At the ML-r²SCAN+rVV10 level, amorphous Si0.89N0.11 (2.224 g/cc) (remark: a learned potential made the glass) shows a formation energy per atom of 0.10 eV per atom.